Values estimated by a neural network for materials that may not exist:

When hexagonal La2Pt7In12(11-20) (No. 174) is calculated with ML-r2SCAN+rVV10, the work function is 4.09 eV.

We ran ML-r2SCAN on orthorhombic Hf6MnRu5(130) (No. 71) and found that its work function is 3.79 eV.

We ran ML-r2SCAN on monoclinic ZrSnSe4(111) (No. 10) and found that its work function is 5.68 eV.

When the (170) surface of Ba3Sr2Zn4In6Pd5 (Cmcm) is calculated with ML-r2SCAN, the work function is 3.11 eV.